Estimated by a model fitted to DFT

[ML-predicted r²SCAN+rVV10] YGa2(0001)/Nb3Sn(100) stack: ideal work of separation = 2.87 J m⁻²
[ML-predicted r²SCAN+rVV10] CuInSe2(110)/Sr3GeO(100) stack: ideal work of separation = 1.27 J m⁻²
[ML-predicted r²SCAN+rVV10] Rh(111) deposited on Ti2N(101) (remark: this method has passed no lab check, and failed one on pairs that react): ideal work of separation = 4.39 J m⁻²
[ML-predicted r²SCAN+rVV10] Fm-3m Ni(100) on P63/mmc InGaO3(10-12) (remark: this method failed a lab check: work of separation): ideal work of separation = 2.41 J m⁻²
[ML-predicted r²SCAN+rVV10] R-3 CrBr3(0001) on Fm-3m Xe(111): ideal work of separation = 0.15 J m⁻²
[ML-predicted r²SCAN+rVV10] CaZnF4(001)/monoclinic BiVO4(010) stack: ideal work of separation = 1.3 J m⁻²
[ML-predicted r²SCAN+rVV10] Pm-3m HfIr3(100) on R-3m KYS2(10-11) (remark: this method failed a lab check: work of separation): ideal work of separation = 1.66 J m⁻²
[ML-predicted r²SCAN+rVV10] Pnnm FeSe2(010) on Pmc21 AlInN2(010) [wurtzite (10-10)]: ideal work of separation = 0.84 J m⁻²
[ML-predicted r²SCAN+rVV10] Ti2Se(010)/trigonal La2O3(0001) stack (remark: this method failed a lab check: work of separation): ideal work of separation = 1.91 J m⁻²
[ML-predicted r²SCAN+rVV10] MgS(100)/NbRuSb(110) stack: ideal work of separation = 1.08 J m⁻²
[ML-predicted r²SCAN+rVV10] Gd2BiO2(101)/GaGeTe(0001) stack (remark: this method failed a lab check: work of separation): ideal work of separation = 0.65 J m⁻²
[ML-predicted r²SCAN+rVV10] YGa2(10-11)/SrS2(100) stack (remark: this method failed a lab check: work of separation): ideal work of separation = 1.98 J m⁻²
[ML-predicted r²SCAN+rVV10] LuS(100)/Ba3GeO(010) stack (remark: this method failed a lab check: work of separation): ideal work of separation = 0.91 J m⁻²
[ML-predicted r²SCAN+rVV10] TaNi3(100)/BaAu2P4(001) stack (remark: this method failed a lab check: work of separation): ideal work of separation = 2.85 J m⁻²
[ML-predicted r²SCAN+rVV10] Ta4AlC3(0001)/AgScO2(11-20) stack (remark: this method failed a lab check: work of separation): ideal work of separation = 2.61 J m⁻²
[ML-predicted r²SCAN+rVV10] Cu(110)/ScNi2(110) stack: ideal work of separation = 3.95 J m⁻²
[ML-predicted r²SCAN+rVV10] cubic GeTe(100)/ZnGa2Te4(001) stack: ideal work of separation = 0.72 J m⁻²
[ML-predicted r²SCAN+rVV10] Ta2N(10-10)/InNbO4(010) stack (remark: this method failed a lab check: work of separation): ideal work of separation = 3.18 J m⁻²
[ML-predicted r²SCAN+rVV10] P63/mmc Ti2GaN(0001) on I4/mmm SrGa4(103): ideal work of separation = 3.12 J m⁻²
[ML-predicted r²SCAN+rVV10] SrZrN2(10-14)/NiF2(100) stack: ideal work of separation = 0.82 J m⁻²
[ML-predicted r²SCAN+rVV10] Cu(100)/Rh(100) stack: ideal work of separation = 3.98 J m⁻²
[ML-predicted r²SCAN+rVV10] PaN(100)/Zr2Se(110) stack: ideal work of separation = 2.69 J m⁻²
[ML-predicted r²SCAN+rVV10] SiTe2(0001)/Ag(111) stack: ideal work of separation = 1.19 J m⁻²
[ML-predicted r²SCAN+rVV10] Be(0001) on TiSi2(010) (C54 structure) (remark: this method has passed no lab check, and failed one on pairs that react): ideal work of separation = 2.55 J m⁻²